# Surrogate-model predictions for real and hypothetical materials

RhPSe in P213, #198, P-site vacancy (V_P) | ML-DD-RSH-CAM (remark: further charges may be stable) | transition level above valence band (+1/0) 0.76 eV
CuCa7Sr8O16 in Fmmm, #69, Cu self-interstitial (Cu_i) | ML-r2SCAN with HSE06 band edges (remark: further charges may be stable) | transition level above valence band (+1/0) 2.83 eV
In2Np3Se5 in I-43m, #217, F-on-Se substitution (F_Se) | ML-r2SCAN with HSE06 band edges (remark: further charges may be stable) | transition level above valence band (+1/0) 0.56 eV
CdS in F-43m, interstitial H | ML-HSE (remark: further charges may be stable) | transition level above valence band (+1/0) 2.07 eV
CdCaSe2 in P3m1, #156, Cd on the Se site (Cd_Se) | ML-r2SCAN+rVV10 with HSE06 band edges (remark: further charges may be stable) | transition level above valence band (+1/0) 1.69 eV
BeCdSe2 in Pna21, #33, Al-on-Be substitution (Al_Be) | ML-HSE (remark: further charges may be stable) | transition level above valence band (+1/0) 2.82 eV
Ga3Ba3N5 in P-1, #2, Ga-site vacancy (V_Ga) | ML-r2SCAN+rVV10 with HSE06 band edges (remark: further charges may be stable) | transition level above valence band (+1/0) 1.22 eV
PtF4 in Fdd2, #43, interstitial Li (Li_i) | ML-HSE (remark: further charges may be stable) | transition level above valence band (+1/0) 2.25 eV
Al2MgO4 in Fd-3m, #227, vanadium-on-Mg substitution | ML-r2SCAN with HSE06 band edges (remark: further charges may be stable) | transition level above valence band (+1/0) 5.26 eV
SrMg(AsO4)F in C2/c, S on F's site | ML-r2SCAN with HSE06 band edges (remark: further charges may be stable) | transition level above valence band (+1/0) 3.08 eV
TlSc3B4O12 in R32, #155, C-on-O substitution (C_O) | ML-DD-RSH-CAM (remark: further charges may be stable) | transition level above valence band (+1/0) 3.50 eV
spinel Mg2GeO4, N-on-O substitution (N_O) | ML-r2SCAN with HSE06 band edges (remark: further charges may be stable) | transition level above valence band (+1/0) 1.69 eV
Al6WO12 in R-3, N on O's site | ML-r2SCAN with HSE06 band edges (remark: further charges may be stable) | transition level above valence band (+1/0) 1.31 eV
InAgS2 in I-42d, #122, In on the Ag site (In_Ag) | ML-HSE (remark: further charges may be stable) | transition level above valence band (+1/0) 1.42 eV
YOF in R-3m, #166, Na-on-O substitution (Na_O) | ML-r2SCAN with HSE06 band edges (remark: further charges may be stable) | transition level above valence band (+1/0) 5.52 eV
Mg3ZnO4 in P-43m, Li on Zn's site | ML-DD-RSH-CAM (remark: further charges may be stable) | transition level above valence band (+1/0) 1.35 eV
Ca3TeO6 in R3, F on O's site | ML-HSE (remark: further charges may be stable) | transition level above valence band (+1/0) 3.83 eV
Ag2SO3 in P21/c, #14, C-on-O substitution (C_O) | ML-HSE (remark: further charges may be stable) | transition level above valence band (+1/0) 0.84 eV
C10H10ClNO4 in P21/m, #11, P-on-O substitution (P_O) | ML-r2SCAN+rVV10 with HSE06 band edges (remark: further charges may be stable) | transition level above valence band (+1/0) 1.13 eV
AgCdInSe3 in Cm, Sc on Se's site | ML-HSE (remark: further charges may be stable) | transition level above valence band (+1/0) 0.58 eV
BiRhSe in P213, N on Se's site | ML-r2SCAN with HSE06 band edges (remark: further charges may be stable) | transition level above valence band (+1/0) 0.27 eV
GaInAg2Te4 in I-4, #82, Al-on-Ga substitution (Al_Ga) | ML-HSE (remark: further charges may be stable) | transition level above valence band (+1/0) 0.01 eV
Zr3Se3N2 in Cm, Sb on Se's site | ML-r2SCAN with HSE06 band edges (remark: further charges may be stable) | transition level above valence band (+1/0) 0.59 eV
Ac2SiO5 in P21/c, #14, O-site vacancy (V_O) | ML-DD-RSH-CAM (remark: further charges may be stable) | transition level above valence band (+1/0) 5.77 eV
Cd2MgSeS2 in Cmc21, #36, In-on-Cd substitution (In_Cd) | ML-HSE (remark: further charges may be stable) | transition level above valence band (+1/0) 2.64 eV
Rh3CsS5 in C2/m, #12, Cs self-interstitial (Cs_i) | ML-HSE (remark: further charges may be stable) | transition level above valence band (+1/0) 1.18 eV
As2S3 in P21/c, F on S's site | ML-r2SCAN+rVV10 with HSE06 band edges (remark: further charges may be stable) | transition level above valence band (+1/0) 1.30 eV
SnMgN2 in I-42d, #122, interstitial H (H_i) | ML-DD-RSH-CAM (remark: further charges may be stable) | transition level above valence band (+1/0) 2.55 eV
Ga3Sr3SbSi2O14 in P321, #150, Ge-on-Si substitution (Ge_Si) | ML-HSE (remark: further charges may be stable) | transition level above valence band (+1/0) 0.80 eV
ZnLiPS4 in Pna21, #33, S-site vacancy (V_S) | ML-r2SCAN with HSE06 band edges (remark: further charges may be stable) | transition level above valence band (+1/0) 0.93 eV
Ge3Si13 in P1, #1, Te-on-Ge substitution (Te_Ge) | ML-HSE (remark: further charges may be stable) | transition level above valence band (+1/0) 0.96 eV
Ti4SrO9 in Pmmn, #59, Cl-on-O substitution (Cl_O) | ML-HSE (remark: further charges may be stable) | transition level above valence band (+1/0) 3.82 eV